Surrogate-model predictions

tetragonal HfSiO4 [#141], nearest-neighbor Ta_Hf–Ba_Si pair
functional: ML-estimated HSE06
remark: shallow levels aren't counted
(3-/5-) level's depth below the conduction band minimum: 0.11 eV

bromellite (BeO), nearest-neighbor Re_Be–Ga_Be pair
functional: surrogate HSE06
remark: shallow levels aren't counted
(3-/4-) level's depth below the conduction band minimum: 0.26 eV

α-quartz SiO2 [#154], nearest-neighbor F_i–Ca_Si pair
functional: estimated HSE06
remark: shallow levels aren't counted
(2-/3-) level's depth below the conduction band minimum: 3.33 eV

zinc-blende GaP [#216], nearest-neighbor H_i–Ta_Ga pair
functional: ML-predicted HSE06
remark: shallow levels aren't counted
(3+/+) level's depth below the conduction band minimum: 2.04 eV

m-HfO2, nearest-neighbor Be_i–V_O pair
functional: estimated HSE06
remark: shallow levels aren't counted
(0/-) level's depth below the conduction band minimum: 0.6 eV

anatase TiO2, nearest-neighbor Mg_Ti–Be_Ti pair
functional: ML-predicted HSE06
remark: shallow levels aren't counted
(+/0) level's depth below the conduction band minimum: 2.85 eV

4H-SiC [P63mc], Sn on C's site next to interstitial K
functional: ML-HSE06
remark: shallow levels aren't counted
(2+/+) level's depth below the conduction band minimum: 2.86 eV

diamond cubic Si [Fd-3m], Ag on Si's site next to N on Si's site
functional: estimated HSE06
remark: shallow levels aren't counted
(0/-) level's depth below the conduction band minimum: 0.46 eV

BN [F-43m], C on N's site next to interstitial Li
functional: estimated HSE06
remark: shallow levels aren't counted
(+/0) level's depth below the conduction band minimum: 5.55 eV

theta-Al2O3 [#12], nearest-neighbor Si_Al–Fe_Al pair
functional: estimated HSE06
remark: shallow levels aren't counted
(+/0) level's depth below the conduction band minimum: 3.25 eV

zinc-blende AlAs [#216], nearest-neighbor Cl_i–P_Al pair
functional: surrogate HSE06
remark: shallow levels aren't counted
(3+/+) level's depth below the conduction band minimum: 1.89 eV

monoclinic ZrO2 [P21/c], Nb on Zr's site next to Zn on Zr's site
functional: estimated HSE06
remark: shallow levels aren't counted
(-/2-) level's depth below the conduction band minimum: 0.96 eV

w-AlN, nearest-neighbor Mo_Al–Mg_Al pair
functional: ML-predicted HSE06
remark: shallow levels aren't counted
(-/2-) level's depth below the conduction band minimum: 0.4 eV

wurtzite ZnO, nearest-neighbor K_i–Ag_Zn pair
functional: estimated HSE06
remark: shallow levels aren't counted
(+/0) level's depth below the conduction band minimum: 1.87 eV

zinc-blende InP [F-43m], Be on In's site next to Ga on P's site
functional: ML-predicted HSE06
remark: shallow levels aren't counted
(-/2-) level's depth below the conduction band minimum: 0.06 eV

A-La2O3, nearest-neighbor Sn_La–N_O pair
functional: ML-HSE06
remark: shallow levels aren't counted
(6+/5+) level's depth below the conduction band minimum: 4.29 eV